Machine-learning estimates for possibly hypothetical materials (not calculations)

We ran ML-r2SCAN+rVV10 on ordered Cs0.75RbNa0.25HfAg2O4 (C2/c) and found that its hole effective mass is 3.19 m0.